Approximate values: calculated results with some random noise added.

For a defect pair of H in an interstitial position and substitutional Mg on the Hf site (H(i)–Mg(Hf)) in m-hafnium oxide, the binding energy (neutral pair from neutral constituents, energy released on pairing) at the approximate HSE level of theory is about 4.7 eV.
With the approximate r²SCAN functional, the activation energy for diffusion for diffusion of the Mg(Ir)-Va(Ir) complex in fcc iridium works out to about 4.50 eV.
Note on Si0.5Ge0.5 on (001) Si with Te substitution for either Ge or Si at the interface (1.69×10¹⁴ atoms/cm²) (remark: the alloy is an ordered stand-in): substitutional dopant energy in the sixth silicon atomic layer from the interface, referenced to the primary interface site with approximate r²SCAN is about 0.03 eV.
For the MnTe(0001)/BaSe3(100) heterointerface, the approximate r2SCAN+rVV10 with HSE06 band edges band offset CBM(MnTe) − CBM(BaSe3) is 0.8 eV.
The approximate r²SCAN value of the three-dimensional migration energy for migration of the He interstitial in fcc silver is 0.08 eV.
The band offset VBM(KNbO3) − VBM(AgTa0.75Nb0.25O3) for the KNbO3–AgTa0.75Nb0.25O3 heterointerface, pseudomorphic on YScO3(001), according to approximate dielectric-dependent hybrid+SOC, is -0.57 eV.
Approximate r²SCAN puts the binding energy of the solute-vacancy pair (positive when bound) for vacancy-mediated vanadium diffusion on the Au sublattice in fcc gold at about 0.04 eV.
Within the approximate HSE approximation, the transition level ε(2+/1+) measured from the VBM for a defect pair of substitutional Re on the W site and substitutional Cl on the S site (Re(W)–Cl(S)) in 2H-tungsten disulfide (P63/mmc) (remark: at or just beyond a band edge in HSE06) takes the value about -0.21 eV.
Density functional theory with approximate HSE06+SOC puts the band offset VBM(CdS) − VBM(CdS0.6875Se0.3125) for the CdS–CdSSe (31.25% Se) heterointerface, pseudomorphic on InP(110) at about -0.3 eV.
The value we adopt for the approximate r2SCAN with HSE06 band edges barrier height Φ_Bn of a ZrRh3 contact on ZnO(10-10) (remark: this method failed its lab check) is -0.63 eV.
